# Machine-learning estimates for known or invented materials (not calculations)

Formula, Space group, Functional, Result
C8H12Br2O6, P21, ML-r2SCAN+rVV10, estimated min. direct gap 4.42 eV
Rb2CdReGeSeS5, I-42m, ML-r2SCAN+SOC, spin-orbit-induced spin splitting in the valence band 0.08 meV
Cs3TlMn2I9, P-3m1, ML-r2SCAN+U+rVV10, density of states at the Fermi energy 0.171 per eV per atom
Tm2Ta3C2, Cmmm, ML-DFT-r2SCAN, cohesive energy (E_coh) 7.29 eV per atom